Task: estimate the ML-r²SCAN result for Ba10Zn35Cu2Pt3 in #115.
Answer: imaginary part of the dielectric constant due to interband transitions at 0.75 eV 56

Q: What does ML-r²SCAN+rVV10 give for Ba4Y3Sc3Te12 in #115?
A: The imaginary part of the dielectric constant due to interband transitions at 0.75 eV is 2.09.

Task: estimate the ML-r²SCAN result for BaNiGeSb2 in #129.
Answer: imaginary part of the dielectric constant due to interband transitions at 0.75 eV 36.1

Task: estimate the ML-r²SCAN result for Zr4AgRh in #123.
Answer: imaginary part of the dielectric constant due to interband transitions at 0.75 eV 53

Task: estimate the ML-r²SCAN result for BaGa4In6 in P-6m2.
Answer: imaginary part of the dielectric constant due to interband transitions at 0.75 eV 119

Q: What does ML-r²SCAN give for BaAs2Al3 in #123?
A: The imaginary part of the dielectric constant due to interband transitions at 0.75 eV is 12.1.

Q: What does ML-r²SCAN give for Mg3Pd2P4 in C2/m?
A: The imaginary part of the dielectric constant due to interband transitions at 0.75 eV is 11.3.

Task: estimate the ML-r²SCAN+rVV10 result for Ni5GaS2 in #139.
Answer: imaginary part of the dielectric constant due to interband transitions at 0.75 eV 25.3

Task: estimate the ML-r²SCAN result for In2RhPt in #123.
Answer: imaginary part of the dielectric constant due to interband transitions at 0.75 eV 23.6

Q: What does ML-r²SCAN give for SrAu2Ga in R-3m?
A: The imaginary part of the dielectric constant due to interband transitions at 0.75 eV is 23.0.

Q: What does ML-r²SCAN give for SrIn4Pd2 in #15?
A: The imaginary part of the dielectric constant due to interband transitions at 0.75 eV is 59.

Q: What does ML-r²SCAN give for SrAgMg6 in #38?
A: The imaginary part of the dielectric constant due to interband transitions at 0.75 eV is 76.

Task: estimate the ML-r²SCAN result for SrYEr2Ag3Ge8 in #160.
Answer: imaginary part of the dielectric constant due to interband transitions at 0.75 eV 22.4

Task: estimate the ML-r²SCAN result for Zr3RuPd4 in #123.
Answer: imaginary part of the dielectric constant due to interband transitions at 0.75 eV 33.1

Q: What does ML-r²SCAN give for LaMgNiAl in #36?
A: The imaginary part of the dielectric constant due to interband transitions at 0.75 eV is 41.1.

Task: estimate the ML-r²SCAN result for Ti5Sc3N in #193.
Answer: imaginary part of the dielectric constant due to interband transitions at 0.75 eV 44.4

Task: estimate the ML-r²SCAN result for FeCoNi in #40.
Answer: imaginary part of the dielectric constant due to interband transitions at 0.75 eV 26.7

Task: estimate the ML-r²SCAN result for LaPdP2 in R-3m.
Answer: imaginary part of the dielectric constant due to interband transitions at 0.75 eV 18.0

Q: What does ML-r²SCAN give for Ta2VTc5Ge4 in #82?
A: The imaginary part of the dielectric constant due to interband transitions at 0.75 eV is 17.3.

Q: What does ML-r²SCAN give for BaNi4GeP2 in #123?
A: The imaginary part of the dielectric constant due to interband transitions at 0.75 eV is 31.9.

Q: What does ML-r²SCAN give for ZrSc2Bi3As3Pd6 in #129?
A: The imaginary part of the dielectric constant due to interband transitions at 0.75 eV is 36.3.

Q: What does ML-r²SCAN give for Y3Mg3PtGe2 in P-62m?
A: The imaginary part of the dielectric constant due to interband transitions at 0.75 eV is 21.9.

Task: estimate the ML-r²SCAN result for Tl2In17 in #166.
Answer: imaginary part of the dielectric constant due to interband transitions at 0.75 eV 122

Q: What does ML-r²SCAN give for Sr12Nd3TlBi3N10 in #99?
A: The imaginary part of the dielectric constant due to interband transitions at 0.75 eV is 3.87.